Machine-learned estimates follow: all values approximate what the named method would give, and none is a calculation or measurement. Some random noise has been added.

Applied to one Ta atom in an interstitial position bound to the SnV complex in Ge (remark: all defects neutral), ML-estimated HSE06 gives the interstitial trapping energy as 2.9 eV.
Modelling an interstitial Na atom in the first coordination shell of the Mn_Si substitutional defect in SiGe (F-43m) with ML-estimated HSE06, one finds that the pair binding strength (energy by which the neutral pair lies below its separate neutral constituents) is about 1.4 eV.
The ML-estimated HSE06 pair stabilization energy (energy saved by combining two neutral defects into a neutral complex) for one Li atom in place of a host Si atom and interstitial Ti on neighbouring sites in silicon is about 2.6 eV.
Checked the ML-estimated HSE06 sequential binding energy (energy with which the preformed neutral cluster holds one further neutral interstitial) for an extra Zn atom between lattice sites trapped by the vacancy-centred Ga2V cluster in Ge (Fd-3m) and got 4.2 eV.
Question: For the nearest-neighbour configuration of interstitial N and one N atom in an interstitial position in Si (Fd-3m), what is the binding energy (neutral pair relative to its separate neutral parts, positive if bound) in ML-estimated HSE06? Answer: 1.2 eV.
If you need the pair binding strength (energy by which the neutral pair lies below its separate neutral constituents) for Si with one Cr atom in place of a host Si atom sitting right next to Ag on the Si sublattice, ML-estimated HSE06 gives about 0.74 eV.
In this work, the binding energy (separated minus paired, all defects neutral) for the nearest-neighbour configuration of a single Sc atom replacing Ge and one Li atom in an interstitial position in SiGe, ordered as zinc blende (the real alloy is random) at the ML-estimated HSE06 level is about 1.5 eV.
